Throughout this document, values are a machine-learned model's estimates of what the named functional would produce, not calculations or measurements. Some random noise has been added.

Based on estimated r2SCAN, the interfacial work of separation (both surfaces relaxed, impurity retained by the one that binds it more strongly) for the Pt(001)/GaPO4(01-12) (berlinite structure) interface after the addition of a sheet density of 6.7e14 O atoms per cm² (remark: not checked against measurements) is estimated at 0.00 J/m2.
Note that the estimated HSE06 association energy (energy released on pairing, with all species neutral) for Mn at an interstitial site directly beside substitutional Bi on the Te site in zinc-blende ZnTe is about 2.45 eV.
With exchange and correlation described by estimated HSE06, the incremental interstitial binding energy for interstitial Mn held at the vacancy-centred Si4V cluster in Ge (remark: all defects neutral) is 4.19 eV.
Here the pairing energy (isolated neutral defects minus neutral pair, positive if bound) for an interstitial S atom in the first coordination shell of substitutional Mg on the Ge site in rutile GeO2 is given by estimated HSE06 as 3.5 eV.
Estimated r2SCAN+rVV10 predicts the relaxed work of separation (cost per unit area of detaching the film, with the impurity on the more favourable face) for TaC(110) (rock salt structure) coated with Cr(110), with 5.9 atoms/nm² of N at the boundary (remark: this method has passed no lab check, and failed one on pairs that react) to be 3.11 J/m2.
Estimated interfacial dopant segregation energy for the CaGe/Si(110) interface with Bi at a site normally held by Si (remark: an idealized interface) (estimated r2SCAN): about -1.76 eV.
Next is an interface holding an amount of S equivalent to 2/3 ML between Cu3Au(111) and rutile-type IrO2(101) (remark: this method has passed no lab check, and failed one on pairs that react), where estimated r2SCAN+rVV10 puts the separation energy per unit area (after relaxation, impurity kept on the side that minimizes the energy) at about 1.3 J/m².
The estimated r2SCAN data give the interface segregation energy (referenced to the dopant inside the semiconductor, negative if the best interface site attracts it) for Hf on Si(001) with the Ga_Si substitutional defect at the interface (remark: an idealized interface) as about -1.29 eV.
In the estimated r2SCAN description of Nb(110) on A-type sesquioxide-type La2O3(0001) with N at 1/2 monolayer coverage between them (remark: not checked against measurements), the relaxed work of separation (cost per unit area of detaching the film, with the impurity on the more favourable face) is 1.4 J/m2.
In this work, the pair dissociation energy (energy needed to split the neutral pair into isolated neutral defects) for O at an interstitial site and Li on the Si sublattice on neighbouring sites in SiGe, ordered as zinc blende (the real alloy is random) at the estimated HSE06 level is 1.4 eV.
Result for an empty O lattice site as a nearest neighbour of H at a site normally held by O in quartz-type GeO2, estimated HSE06 level, pair binding energy (energy of the isolated neutral defects minus that of the neutral pair): 1.6 eV.
